Surrogate-model predictions

| Crystal | Space group | Case | Theory | Remark | Result |
|---|---|---|---|---|---|
| hexagonal gallium nitride | - | calcium–nickel complex (Ca(Ga)–Ni(Ga)) | estimated HSE06 | - | pairing energy (EF at the CBM, positive = bound) -0.37 eV |
| monoclinic ordered Hf0.5Zr0.5O2 | Pc, no. 7 | calcium–chromium complex (Ca(Zr)–Cr(i)), alloy with ordered site occupancy | surrogate HSE06 | shallow levels aren't counted | Ec − ε(+/2+) 3.91 eV |
| monoclinic IGZO (InGaZnO4) | P2/m, no. 10 | arsenic–silicon complex (As(Ga)–Si(Ga)), alloy with ordered site occupancy | ML-estimated HSE06 | - | pairing energy (EF at midgap, positive = bound) -0.56 eV |
| argutite (germanium dioxide) | - | chromium–iron complex (Cr(i)–Fe(i)) | ML-predicted HSE06 | - | pairing energy (EF at the VBM, positive = bound) -2.1 eV |